Estimated by a model fitted to DFT

crystal; case; theory; remark; result
AlN; complex of a substitutional Lu impurity at the Al site and a substitutional Ti impurity at the Al site; ML-estimated hybrid DFT (HSE06); shallow levels aren't counted; ε(0/−1) − E_v 4.81 eV
monoclinic Ga2O3; complex of a C interstitial and a C interstitial; estimated hybrid DFT (HSE06); -; association energy (positive means attraction) for C_i^{•} + C_i^{•} ⇌ (C_i-C_i)^{••} 0.94 eV